Surrogate-model predictions

crystal, space group, system, method, remark, result
α-quartz silica, "P3_221, No. 154", Ge–Be defect pair (Ge_Si–Be_Si), surrogate HSE06, shallow levels aren't counted, E_c − ε(+/0) 7.39 eV
m-hafnia, -, Cu–Li defect pair (Cu_i–Li_Hf), estimated HSE06, shallow levels aren't counted, E_c − ε(+/0) 4.84 eV
baddeleyite (zirconium dioxide), -, Mn–La defect pair (Mn_i–La_Zr), estimated HSE06, shallow levels aren't counted, E_c − ε(-/2-) 0.45 eV
cubic diamond (carbon), -, Cl–Mg defect pair (Cl_i–Mg_C), ML-predicted HSE06, shallow levels aren't counted, E_c − ε(0/-) 2.64 eV